Values estimated by a neural network for real and hypothetical materials (not first-principles results)

When cubic cobalt tin oxide (Co₇SnO₁₂) (#205) is calculated with ML-r²SCAN+U, the estimated band gap is 1.55 eV.